Output of a DFT surrogate for known or invented materials (not calculations)

ML-r²SCAN predicts that BaLiPuCdS4 (space group P1) has a ΔE_f of -1.75 eV/atom.

ML-r²SCAN gives CoRh7 (space group C2/c) a ΔE_f of 0.03 eV/atom.

ML-r²SCAN predicts that MnPt6Ga (space group P4/mmm, #123) has a ΔE_f of -0.49 eV/atom.

ML-r²SCAN gives Mg7TaIn7O20 (space group P2/m, #10) a ΔE_f of -2.39 eV/atom.

ML-r²SCAN predicts that CaPd2PIn4 (space group R-3m) has a ΔE_f of -0.51 eV/atom.

ML-r2SCAN+rVV10 predicts that Pd2Hg3 (space group I4/mmm, #139) has a ΔE_f of -0.15 eV/atom.

ML-r²SCAN predicts that Zr6Fe16Si7 (space group I4/mmm, #139) has a ΔE_f of -0.40 eV/atom.

ML-r²SCAN gives Sc2SnRuO6 (space group P21/c, #14) a ΔE_f of -2.53 eV/atom.

ML-r2SCAN+rVV10 predicts that Ba2MgIr (space group R3m, #160) has a ΔE_f of -0.18 eV/atom.

ML-r2SCAN+rVV10 predicts that Cs4HgBr6 (space group P4/mnc, #128) has a ΔE_f of -1.65 eV/atom.

ML-r²SCAN gives MoRe (space group P42/mmc, #131) a ΔE_f of 0.08 eV/atom.

ML-r²SCAN gives CrSmPa2O8 (space group I-4m2, #119) a ΔE_f of -3.54 eV/atom.